{"formula": "Na2Ac2Si3O10", "sg": "P2221", "xc": "ML-r²SCAN", "remark": "without LO-TO splitting", "top optical phonon [cm-1]": 1055}
{"formula": "Ag4MnP2S6", "sg": "P21/c", "xc": "ML-r²SCAN", "remark": "without LO-TO splitting", "top optical phonon [cm-1]": 540}
{"formula": "Ba3BiN", "sg": "P6_3/mmc", "xc": "ML-r²SCAN+rVV10", "remark": "without LO-TO splitting", "top optical phonon [cm-1]": 448}
{"formula": "Ga4Se3S3", "sg": "Pmc21", "xc": "ML-r²SCAN+rVV10", "remark": "without LO-TO splitting", "top optical phonon [cm-1]": 390}
{"formula": "CaMn2As2", "sg": "P-3m1", "xc": "ML-r²SCAN", "remark": "without LO-TO splitting", "top optical phonon [cm-1]": 235}
{"formula": "strontium metaniobate", "sg": "C222_1", "xc": "ML-HSE06", "remark": "without LO-TO splitting", "top optical phonon [cm-1]": 920}
{"formula": "LaFeCr2O6", "sg": "R3", "xc": "ML-r²SCAN+U", "remark": "without LO-TO splitting", "top optical phonon [cm-1]": 687}
{"formula": "CaAg2GeSe4", "sg": "I222", "xc": "ML-HSEsol", "remark": "without LO-TO splitting", "top optical phonon [cm-1]": 289}
{"formula": "CaLa2S4", "sg": "P-4n2", "xc": "ML-r²SCAN+rVV10", "remark": "without LO-TO splitting", "top optical phonon [cm-1]": 306}
{"formula": "PrOCl", "sg": "P4/nmm", "xc": "ML-r²SCAN", "remark": "without LO-TO splitting", "top optical phonon [cm-1]": 480}
{"formula": "RhAsO4", "sg": "P2_1/c", "xc": "ML-r²SCAN", "remark": "without LO-TO splitting", "top optical phonon [cm-1]": 845}
{"formula": "MnPdTiSe4", "sg": "Cm", "xc": "ML-r²SCAN", "remark": "without LO-TO splitting", "top optical phonon [cm-1]": 283}